Estimates for ideal, clean interfaces

Compound & Functional & Remark & Work of separation [J/m²] \\
\hline
ZrGe$_2$(010) [Cmcm]/ScAuSn(110) [F$\bar{4}$3m] junction & ML-estimated r²SCAN+rVV10 & this method failed a lab check: work of separation & 2.3 \\
RbH(110) [Fm$\bar{3}$m]/Li$_2$AgSb(110) [F$\bar{4}$3m] junction & ML-estimated r²SCAN+rVV10 & - & 0.67 \\
Ta(110) on LiGaO2(100) (β-NaFeO2 structure) & ML-estimated r²SCAN+rVV10 & this method failed a lab check: a work of adhesion's change between two substrates & 2.56 \\
InP(110) [F$\bar{4}$3m]/LaCuO$_2$(01$\bar{1}$2) [R$\bar{3}$m] junction & ML-estimated r²SCAN+rVV10 & - & 0.61 \\
Pm-3m LaZn(110) on Immm LiC(101) & ML-estimated r²SCAN+rVV10 & this method failed a lab check: work of separation & 1.11 \\
Pm-3m Pd3Sn(111) on P63mc BeO(11-20) & ML-estimated r²SCAN+rVV10 & this method failed a lab check: work of separation & 0.62 \\
Pd$_3$Sn(111) [Pm$\bar{3}$m]/BeO(0001)A [P6$_3$mc] junction & ML-estimated r²SCAN+rVV10 & this method failed a lab check: work of separation & 0.82 \\
LaScO$_3$(001) [Pnma]/Ga$_2$O$_3$(100) [C2/m] junction & ML-estimated r²SCAN+rVV10 & - & 1.06 \\
SrNbO$_3$(101) [Pnma]/BaO$_2$(001) [I4/mmm] junction & ML-estimated r²SCAN+rVV10 & this method failed a lab check: work of separation & 0.98 \\
FeNi$_3$(100) [Pm$\bar{3}$m]/W(100) [Pm$\bar{3}$n] junction & ML-estimated r²SCAN+rVV10 & - & 6 \\
P21/c Ca3WO6(10-1) on F-43m GaAs(110) & ML-estimated r²SCAN+rVV10 & - & 1.23 \\
NiSb$_2$(010) [Pnnm]/V$_5$Si$_3$(110) [I4/mcm] junction & ML-estimated r²SCAN+rVV10 & - & 2.66 \\
Rb$_2$PtC$_2$(11$\bar{2}$0) [P$\bar{3}$m1]/CaCN$_2$(01$\bar{1}$2) [R$\bar{3}$m] junction & ML-estimated r²SCAN+rVV10 & - & 0.52 \\
NbN(10$\bar{1}$0) [P$\bar{6}$m2]/TiTc(111) [Pm$\bar{3}$m] junction & ML-estimated r²SCAN+rVV10 & - & 3.31 \\
TaP(103) [I4$_1$md]/HfO$_2$(10$\bar{1}$) [P2$_1$/c] junction & ML-estimated r²SCAN+rVV10 & this method failed a lab check: work of separation & 1.07 \\
SrNbO$_3$(100) [Pnma]/Rh$_2$P(110) [Fm$\bar{3}$m] junction & ML-estimated r²SCAN+rVV10 & - & 2.95 \\